Predictions of a model fitted to DFT for known or invented materials

compound & method & remark & result \\
\hline
copper(111)/α-cristobalite-structured silica(111) & ML-r2SCAN+rVV10 & this method failed a lab check & interfacial work of separation 0.64 J m⁻² \\
Al0.0625Ga0.9375As0.8125Sb0.1875/AlAs on GaAs(001) & ML-HSE06 + SOC & this method failed a lab check & valence-band edge of Al$_{0.0625}$Ga$_{0.9375}$As$_{0.8125}$Sb$_{0.1875}$ above that of AlAs 0.87 eV \\